Properties predicted by machine learning for known or invented materials.

Mg5Au3 (P4/mmm) by ML-r2SCAN -> shear modulus 28.4 GPa
Ca2(O2)F2 (#164), temperature: 300 by ML-r2SCAN -> mean lattice thermal conductivity with one isotope of each element at 300 K by the Boltzmann equation in r2SCAN 6.7 W/(m K)